At the ML-r2SCAN+rVV10 with HSE06 band edges level, hexagonal MoS2(0001) on a tetragonal Zr3GeO8(001) substrate shows a valence band offset ΔEv (positive if lower in the substrate) of 3.02 eV. At the ML-r2SCAN+rVV10 with HSE06 band edges level, tetragonal Bi2MgO6(110) on a cubic La2Hf2O7(110) substrate shows a valence band offset ΔEv (positive if lower in the substrate) of -0.63 eV. At the ML-r2SCAN+rVV10 with HSE06 band edges level, orthorhombic GeSe(001) on a cubic RuS2(100) substrate shows a valence band offset ΔEv (positive if lower in the substrate) of 0.87 eV. At the ML-r2SCAN+rVV10 with HSE06 band edges level, Fm-3m CsF(100) on F-43m ScNiSb(110) shows a valence band offset ΔEv (positive if lower in the substrate) of -5.96 eV.